Sc6Ga10Ge5 (space group P-31m)
functional: ML-r²SCAN
K0: 84 GPa

BeSb2F12 (space group #5)
functional: ML-HSE06
high-frequency dielectric constant ε∞: 2.03